Surrogate-model predictions

We ran surrogate r2SCAN+rVV10 on Pm-3m BaSnO3(110) on Pm-3m PbTiO3(110) and found that its work of separation (WoS) is 3.04 J/m^2.
When P6/mmm MgB2(0001) on Pm-3m YbIn(110) is calculated with surrogate r2SCAN+rVV10, the work of separation (WoS) is 3.48 J/m^2.
When the cubic Cs2SnCl6(111)/hexagonal ZnS(0001)B interface is calculated with surrogate r2SCAN+rVV10, the work of separation (WoS) is 0.28 J/m^2.
When I41/amd YSi2(001) on C2/m CuAl(10-1) is calculated with surrogate r2SCAN+rVV10, the work of separation (WoS) is 2.24 J/m^2.
We ran surrogate r2SCAN+rVV10 on the cubic TiN(100)/cubic BaO(100) interface (remark: this method failed a lab check: work of separation) and found that its work of separation (WoS) is 0.8 J/m^2.
We ran surrogate r2SCAN+rVV10 on the tetragonal WB(001)/trigonal SnS2(0001) interface (remark: this method failed a lab check: work of separation) and found that its work of separation (WoS) is 1.36 J/m^2.
When the hexagonal YCo5(10-10)/tetragonal MoO2(001) interface is calculated with surrogate r2SCAN+rVV10, the work of separation (WoS) is 2.67 J/m^2.
We ran surrogate r2SCAN+rVV10 on the SnSe(010) [Cmcm]/cubic MgO(100) interface and found that its work of separation (WoS) is 0.51 J/m^2.
We ran surrogate r2SCAN+rVV10 on the hexagonal CaAgP(10-10)/orthorhombic Ag3PS4(100) interface and found that its work of separation (WoS) is 1.37 J/m^2.
We ran surrogate r2SCAN+rVV10 on Cmcm HfGe2(001) on Pm-3m LiTl(100) and found that its work of separation (WoS) is 1.51 J/m^2.
We ran surrogate r2SCAN+rVV10 on P-3m1 Ta2C(0001) on I4/mcm CuAl2(110) and found that its work of separation (WoS) is 4.06 J/m^2.
When the hexagonal ThIr5(10-10)/orthorhombic CuTe(001) interface is calculated with surrogate r2SCAN+rVV10, the work of separation (WoS) is 1.99 J/m^2.
When Cmcm YGe3(010) on P4/mmm Sr2Nb5O9(001) is calculated with surrogate r2SCAN+rVV10, the work of separation (WoS) is 1.78 J/m^2.
We ran surrogate r2SCAN+rVV10 on the orthorhombic YGe(010)/rhombohedral PtTe(0001) interface and found that its work of separation (WoS) is 1.45 J/m^2.
We ran surrogate r2SCAN+rVV10 on I4/m Ti5Te4(110) on F-43m InAs(110) (remark: this method failed a lab check: work of separation) and found that its work of separation (WoS) is 0.48 J/m^2.
When P4/mbm Hf3Ge2(100) on Pnma Cd2GeAs4(001) is calculated with surrogate r2SCAN+rVV10 (remark: this method failed a lab check: work of separation), the work of separation (WoS) is 2.43 J/m^2.
We ran surrogate r2SCAN+rVV10 on the Pd(001)/Pb-terminated PbTiO3(100) (tetragonal perovskite type) interface (remark: this method failed a lab check: a work of adhesion's change between two substrates) and found that its interfacial cleavage energy is 1.18 J/m^2.
We ran surrogate r2SCAN+rVV10 on the cubic Ni3Si(110)/cubic YbPd(111) interface and found that its work of separation (WoS) is 3.26 J/m^2.
We ran surrogate r2SCAN+rVV10 on the orthorhombic Ag3Sn(100)/cubic YRh2(111) interface and found that its work of separation (WoS) is 2.62 J/m^2.
We ran surrogate r2SCAN+rVV10 on the tetragonal ZnIn2Se4(100)/orthorhombic Sr2In2O5(100) interface and found that its work of separation (WoS) is 1.25 J/m^2.
We ran surrogate r2SCAN+rVV10 on the tetragonal CuAlS2(101)/monoclinic Nb2O5(001) interface and found that its work of separation (WoS) is 0.59 J/m^2.
When the cubic CaO(100)/TiO2(112) [I41/amd] interface is calculated with surrogate r2SCAN+rVV10, the work of separation (WoS) is 0.48 J/m^2.
We ran surrogate r2SCAN+rVV10 on the cubic YMg(110)/cubic VTc(111) interface and found that its work of separation (WoS) is 3.3 J/m^2.
When the orthorhombic TaNi3(010)/cubic V3Sn(100) interface is calculated with surrogate r2SCAN+rVV10, the work of separation (WoS) is 4.63 J/m^2.